Estimates, from a fitted model

For each compound: ML-estimated E_g [eV]; ML-estimated melting temperature T_m [K]; ML-estimated formation energy [eV/atom]; ML-estimated bulk modulus [GPa]
Rb2Nb2Pd4Se11 = 1.3 1060 -0.73 21.7
Fd-3m Al1.5Ga0.5ZnS4 = 3.3 1455 -1.19 95
R-3 BaFeSnP3O12 = 2.6 1362 -2.50 76
Ba0.58Sr0.42TiO3 = 3.4 1968 -3.45 140
P63mc NaSn0.4Pb0.6N = 1.1 960 -0.12 49.1
Sn2Ni0.06Ir0.94S2I3 = 1.4 846 -0.46 23.8
K2Hg3S4 = 2.5 969 -0.68 26.3
Al0.69In0.31N = 3.6 2197 -1.12 178